Machine-learning estimates, not calculations

surrogate r2SCAN+rVV10 predicts that a Ti2GaC(0001) [P6_3/mmc]/NiS(02-21) [R3m] junction has a work of separation of 4.49 J/m².

surrogate r2SCAN+rVV10 predicts that a Ti3SiC2(0001) [P6_3/mmc]/TcP3(100) [Pnma] junction (remark: this method failed a lab check: work of separation) has a work of separation of 4.99 J/m².